A fitted model's guesses for possibly hypothetical materials (not first-principles results)

Within ML-r2SCAN, F6 Hg1 In1 Li1 (space group P4₂nm) is found to have an effective mass of conduction electrons within the a–b plane of 0.58 m_e.
Within ML-r2SCAN, calcium tetrafluoroborate (space group R3̄) is found to have an effective mass of conduction electrons within the a–b plane of 0.77 m_e.
Within ML-r2SCAN+U, GeY6O12 (space group R-3) is found to have an effective mass of conduction electrons within the a–b plane of 5.8 m_e.
calcium pyroniobate (space group I4̄c2) was studied in ML-r2SCAN, where its effective mass of conduction electrons within the a–b plane equals 0.51 m_e.
Within ML-r2SCAN+rVV10, Ra2SbI (space group R-3m) is found to have an effective mass of conduction electrons within the a–b plane of 0.41 m_e.
Within ML-r2SCAN, AGSe (space group R3̄m) is found to have an effective mass of conduction electrons within the a–b plane of 0.215 m_e.
Within ML-r2SCAN+rVV10, Cs8K3BiO4 (space group I4/mmm) is found to have an effective mass of conduction electrons within the a–b plane of 0.38 m_e.
Ce1 Cl1 Cs2 I5 (space group I4mm) was studied in ML-r2SCAN+rVV10, where its effective mass of conduction electrons within the a–b plane equals 36 m_e.
Within ML-r2SCAN, lithium hexafluorostannate (space group P3̄1m) is found to have an effective mass of conduction electrons within the a–b plane of 0.75 m_e.
Mn5 O24 P6 Ti1 (space group R3) was studied in ML-r2SCAN+U, where its effective mass of conduction electrons within the a–b plane equals 2.88 m_e.
As24 Hf3 Mn1 Se40 (space group P4̄2m) was studied in ML-r2SCAN+rVV10, where its effective mass of conduction electrons within the a–b plane equals 0.53 m_e.
Ho6 O12 W1 (space group R3̄) was studied in ML-r2SCAN, where its effective mass of conduction electrons within the a–b plane equals 7.9 m_e.